Machine-learning estimates, not calculations

According to ML-predicted r2SCAN+rVV10, CsCl-type YbIn(110) on top of tetragonal zirconium dihydride (101) has a work of separation of 1.8 J/m².
At the ML-predicted r2SCAN+rVV10 level, hexagonal NbAu2(11-20) on top of tetragonal copper aluminum disulfide (101) (remark: this method failed a lab check: work of separation) shows a work of separation of 1.59 J/m².